Estimates, from a fitted model

# ML-estimated highest optical phonon frequency [wavenumbers]; ML-estimated volume per atom [Å³]; ML-estimated total thermal conductivity [W/(m K)]; ML-estimated Debye characteristic temperature [kelvins]; ML-estimated formation enthalpy [eV/atom]
NdYO3 = 610 14.7 2.53 445 -3.84
AuCo5Dy3KO14 = 710 11.2 3.29 442 -2.09
Cd3Cu2Mo2As2O16 = 990 13.4 2.05 329 -1.53
Ta5AgS8 = 430 18.5 3.36 250 -1.10
HfTiHo2O7 = 810 12.3 1.48 470 -3.74
AgBa4As3O12 = 880 16.0 1.48 302 -2.33
Ca2NiMoO6 = 800 11.4 2.67 508 -2.51
Cs2Zr0.992Re0.008Cl6 = 320 31 0.69 148 -2.30
F2 = 1100 15.2 2.33 157 -0.22
TeGeS4 = 430 25 1.48 212 -0.20
PH4Se4Cl = 2400 19.9 1.19 163 -0.16
AgLiB2 = 1100 11.1 30.1 459 -0.09
Sr0.2Ba0.8O2 = 850 16.1 1.28 316 -2.20
CaLa2SnO6 = 650 14.3 2.94 430 -3.21
ReLiBa2N4 = 970 16.9 3.12 286 -0.93
TiBa3B2O8 = 1300 14.2 1.96 353 -3.19
InSeBr = 240 30 1.58 147 -0.82
Hf0.95Zr0.05SiO4 = 1000 10.8 10.8 621 -3.56
K0.9Li0.1CF4 = 1200 14.3 1.29 234 -2.39
Re3Cl2 (P21/c) = 330 18.6 9.9 219 -0.26
SrH2O2 = 3900 12.0 8.1 337 -2.01
BiSbTeO2 = 420 20 1.25 225 -0.97
HfP5 = 500 18.2 4.92 384 -0.54
NaN8 = 2300 13.7 2.90 298 0.37
ZnIF = 400 24 1.63 175 -1.64
TiCaRbF7 = 680 15.4 1.44 323 -3.68
Mo3K2SeS12 = 530 24 1.48 200 -0.67
GaPrH6 = 1800 10.1 2.67 398 -0.23
Te3As2O11 = 880 14.4 2.95 291 -1.25
In3SbN2 = 520 20 8.6 254 0.00
Hg3CdSe2Cl4 = 300 27 0.378 135 -0.76